Machine-learning estimates, not calculations

P63/mmc Tc(10-11) on Fddd TiSi2(010) was studied in surrogate r²SCAN+rVV10, where its work of separation equals 4.43 J/m². tetragonal cadmium germanium arsenide (101) with an orthorhombic vanadium monoboride (010) overlayer was studied in surrogate r²SCAN+rVV10 (remark: this method failed a lab check: work of separation), where its work of separation equals 2.62 J/m². cubic zirconium nitride (100) with a L21 Co2FeAl(100) overlayer was studied in surrogate r²SCAN+rVV10, where its work of separation equals 2.72 J/m². Within surrogate r²SCAN+rVV10, α-V3S(110) with a bcc cesium(100) overlayer is found to have a work of separation of 0.77 J/m².